Learned estimates of DFT results for real and hypothetical materials (not calculations)

RuBe deposited on a-Al2O3 by ML-DFT (r2SCAN) (remark: a learned potential made the glass) => rigid work of separation 2.4 J/m^2
Pd(001) on GaN(11−20) (wurtzite structure) by ML-r2SCAN+rVV10 (remark: this method failed a lab check) => ideal work of separation 2.3 J/m^2
amorphous Ge0.74Li0.26O1.61 by ML-r2SCAN+rVV10 (remark: a learned potential made the glass) => modulus of elasticity in tension 62 GPa
Ag2TiSe3 (space group Cmce) by ML-DFT (r2SCAN) => optical dielectric constant calculated with r2SCAN 12